ML estimates for real and hypothetical materials (not first-principles results)

ML-r²SCAN shifted to the HSE06 gap + SOC run on CsBiSiO4 [P21/m] finished: photon energy at which the direct absorption coefficient reaches 1 μm⁻¹ = 4.36 eV
ML-r²SCAN shifted to the HSE06 gap run on monoclinic Sc₂Sr₂O₅ [C2/c, #15] finished: photon energy at which the direct absorption coefficient reaches 1 μm⁻¹ = 5.45 eV
ML-r²SCAN+rVV10 shifted to the HSE06 gap run on Ac2NpN2Te2 [P212121] finished: photon energy at which the direct absorption coefficient reaches 1 μm⁻¹ = 1.65 eV
ML-r²SCAN+rVV10 shifted to the HSE06 gap run on triclinic C₇H₅Br₂B₃ [P1̄, #2] finished: photon energy at which the direct absorption coefficient reaches 1 μm⁻¹ = 3.50 eV